Learned estimates of DFT results for real and hypothetical materials (not simulated directly):

At the ML-r2SCAN level, Ti3Re on amorphous ZrO2 (remark: a learned potential made the glass) shows a work of separation W$_{sep}$ without relaxation of 4.21 J/m².
According to ML-r2SCAN, crystalline Zr3MoN4 on amorphous HfO2 (remark: a learned potential made the glass) has a work of separation W$_{sep}$ without relaxation of 2.35 J/m².